ML estimates for real and hypothetical materials (not simulated directly)

Crystal & Symmetry & Functional & Amorphous limit of the lattice thermal conductivity [W m⁻¹ K⁻¹] \\
\hline
Ca5CuAgP8 & P321, No. 150 & ML-DFT (r2SCAN) & 0.9 \\